{"formula": "K₃SiF₇", "sg": "Cm", "xc": "ML-r²SCAN + spin-orbit coupling", "energy separation of the spin-split conduction bands [meV]": 0.0}
{"formula": "SrCdZnF₆", "sg": "P312", "xc": "ML-r²SCAN + spin-orbit coupling", "energy separation of the spin-split conduction bands [meV]": 0.0}
{"formula": "Al2PS4", "sg": "P4/nnc", "xc": "ML-r²SCAN + spin-orbit coupling", "energy separation of the spin-split conduction bands [meV]": 0.0}
{"formula": "C₈H₆BrN", "sg": "P-1", "xc": "ML-r²SCAN + spin-orbit coupling", "energy separation of the spin-split conduction bands [meV]": 0.0}
{"formula": "GeAsP", "sg": "P21", "xc": "ML-r²SCAN + spin-orbit coupling", "energy separation of the spin-split conduction bands [meV]": 14.3}
{"formula": "SrCa₇S₈O₂₄", "sg": "P4₂/mbc", "xc": "ML-r²SCAN + spin-orbit coupling", "energy separation of the spin-split conduction bands [meV]": 0.0}
{"formula": "Si₃Te₈P₅IrRh₂", "sg": "C2/c", "xc": "ML-r²SCAN + spin-orbit coupling", "energy separation of the spin-split conduction bands [meV]": 0.0}
{"formula": "NiN₂O₂F₄", "sg": "P-1", "xc": "ML-r²SCAN + spin-orbit coupling", "energy separation of the spin-split conduction bands [meV]": 0.0}
{"formula": "Rb4Na8Mo3O15", "sg": "P3", "xc": "ML-r²SCAN + spin-orbit coupling", "energy separation of the spin-split conduction bands [meV]": 0.1}
{"formula": "Eu3GdV4O16", "sg": "C222", "xc": "ML-r²SCAN + spin-orbit coupling", "energy separation of the spin-split conduction bands [meV]": 0.4}
{"formula": "NaK₂OI", "sg": "P4/mmm", "xc": "ML-r²SCAN + spin-orbit coupling", "energy separation of the spin-split conduction bands [meV]": 0.0}
{"formula": "C6N4S2F2", "sg": "P21/c", "xc": "ML-r²SCAN + spin-orbit coupling", "energy separation of the spin-split conduction bands [meV]": 0.0}
{"formula": "NaZnCl₃", "sg": "Pnma", "xc": "ML-r²SCAN + spin-orbit coupling", "energy separation of the spin-split conduction bands [meV]": 0.0}
{"formula": "ZnAlPS", "sg": "R3m", "xc": "ML-r²SCAN + spin-orbit coupling", "energy separation of the spin-split conduction bands [meV]": 0.0}
{"formula": "Li₂GeSiS₄", "sg": "Pmn2₁", "xc": "ML-r²SCAN + spin-orbit coupling", "energy separation of the spin-split conduction bands [meV]": 1.1}
{"formula": "Y₃H₁₈C₃S₄N₆", "sg": "P2₁2₁2₁", "xc": "ML-r²SCAN + spin-orbit coupling", "energy separation of the spin-split conduction bands [meV]": 0.2}